Predictions of a model fitted to DFT (not calculations).

Within ML-r2SCAN with HSE06 band edges, As replacing Si in SiC (P63mc) (remark: further charges may be stable) is found to have a (1+/0) CTL above the VBM of 2.90 eV.